Machine-learning estimates, not calculations

[estimated HSE06 hybrid DFT] β-Ga2O3 (C2/m), N on O's site next to Y on Ga's site (remark: shallow levels aren't counted): charge-state transition level (4+/2+) under the CBM = 3.4 eV
[ML-estimated HSE06 hybrid DFT] MgO (Fm-3m), vacancy on the Mg sublattice complexed with vanadium in an interstitial position (remark: shallow levels aren't counted): charge-state transition level (0/1−) under the CBM = 1.51 eV
[ML-predicted HSE06 hybrid DFT] low quartz (O2Si), (B_Si + Li_Si) complex (remark: shallow levels aren't counted): charge-state transition level (3−/4−) under the CBM = 2.23 eV
[estimated HSE06 hybrid DFT] anatase O2Ti (I41/amd), (Cl_O + N_O) complex (remark: shallow levels aren't counted): charge-state transition level (6+/0) under the CBM = 1.59 eV
[surrogate HSE06 hybrid DFT] N2OSi2 (Cmc21), (Ba_Si + Mg_Si) complex (remark: shallow levels aren't counted): charge-state transition level (1−/2−) under the CBM = 4.19 eV
[ML-predicted HSE06 hybrid DFT] 2H-MoS2 (P63/mmc), Na on Mo's site next to interstitial K (remark: shallow levels aren't counted): charge-state transition level (0/1−) under the CBM = 1.05 eV
[ML-estimated HSE06 hybrid DFT] zincblende GaP (F-43m), (F_P + V_P) complex (remark: shallow levels aren't counted): charge-state transition level (1+/0) under the CBM = 1.15 eV
[ML-estimated HSE06 hybrid DFT] c-BAs, defect pair of a zinc dopant on a boron site and interstitial boron (remark: shallow levels aren't counted): charge-state transition level (0/1−) under the CBM = 0.15 eV
[estimated HSE06 hybrid DFT] wurtzite OZn (P63mc), (P_Zn + Zn_i) complex (remark: shallow levels aren't counted): charge-state transition level (5+/3+) under the CBM = 1.69 eV
[ML-HSE06 hybrid DFT] monoclinic HfO2 (P21/c), (Y_Hf + N_i) complex (remark: shallow levels aren't counted): charge-state transition level (1−/2−) under the CBM = 2.83 eV
[estimated HSE06 hybrid DFT] rhombohedral perovskite AlLaO3, (Mn_La + Co_i) complex (remark: shallow levels aren't counted): charge-state transition level (1−/2−) under the CBM = 0.65 eV